Properties predicted by machine learning for possibly hypothetical materials (not calculations)

According to ML-r²SCAN+rVV10, monoclinic antimony tribromide (SbBr3) in C2/m (remark: without LO-TO splitting) has a highest Γ-point phonon frequency of 194 1/cm.
According to ML-r2SCAN, the (001) surface of Al3Ga4 in C2/m has a work function Φ of 4.27 eV.
At the ML-r2SCAN level, a film of crystalline TiZrN2 on a-SiO2 (remark: a learned potential made the glass) shows a work of separation W_sep without relaxation of 1.14 J m⁻².
According to ML-r2SCAN, hexagonal Ca4 Ir1 Ta6 Zn9 in P63/mmc has a plasma frequency ωp of 2.37 eV.
According to ML-r2SCAN, an isolated Co impurity in face-centered cubic platinum has an E_sol relative to the pure solute element of -0.65 eV.
At the ML-r2SCAN level, the (10-1) surface of NaAlH4 in P21/c shows a γ_surf of 0.20 J m⁻².
According to ML-r²SCAN+rVV10, triclinic C11H7NO2 in P-1 has a me* of 5.4 m₀.
At the ML-r2SCAN level, amorphous Ta<sub>69</sub>Ni<sub>17</sub>B<sub>14</sub> alloy (remark: a learned potential made the glass) shows a dens. of 14.86 g/cm3.
At the ML-r²SCAN+rVV10 with HSE06 band edges level, the point defect Ge_As in monoclinic As4 Si2 Sr3 in C2/c (in the growth that favours it most) (remark: further charges may be stable) shows a formation energy for EF in the middle of the band gap of 1.08 eV.
According to ML-HSE06 with spin-orbit coupling where it matters, over all directions, monoclinic red lead (Pb3O4) in P21/c has a me* of 0.72 m₀.
According to ML-r2SCAN, the (010) facet of monoclinic Ag1 Au10 Ca1 Ga18 Sr7 in Pm has a γ_surf of 0.82 J m⁻².
According to an ML model of a dielectric-dependent hybrid + SOC, the β-Al1.25In0.5Ga0.25O3–β-Y0.25Sc1.75O3 heterointerface, pseudomorphic on β-Al0.5Ga1.5O3(010) (remark: this method failed a lab check) has a VBM of the first layer relative to the second layer of -0.22 eV.
According to ML-r2SCAN, monoclinic Al1 C1 Ca2 Pb1 in P21/m has a bulk modulus B of 46.4 GPa.
At the ML-r2SCAN level, the (010) facet of orthorhombic Bi3 O16 V4 Y1 in C222 shows a γ_surf of 0.50 J m⁻².
At the ML-HSE06 level, hexagonal ordered BaZnSn0.5Si0.5 in P-6m2 shows an estimated VBM–CBM gap of 0.00 eV.
According to ML-r²SCAN+rVV10 with HSE06 band edges, the WO3(001)/TiN(001) interface has a barrier height ΦBn of 0.10 eV.